Task: estimate the ML model of a learned potential result for glassy SiO₂–MgO (81 mol% SiO₂, 19 mol% MgO).
Answer: density 2.29 g/cm³

Q: What does an ML model of a learned potential give for glassy Te₂₉Se₇₁ (at.%)?
A: The density is 4.71 g/cm³.